These calculated values have been blurred a little, so none is exact

crystal	space group	case	theory	result
bixbyite indium oxide	Ia-3	gallium–vacancy defect pair (Ga_In–V_In)	approximate hybrid DFT (HSE06)	E_bind ((Ga_In-V_In) (q = -1) from Ga_In (q = 0) + V_In (q = -1), energy released on pairing) 0.43 eV
diamond cubic silicon	-	boron–platinum defect pair (B_Si–Pt_Si)	approximate hybrid DFT (HSE06)	acceptor ionization energy (0/-) 0.82 eV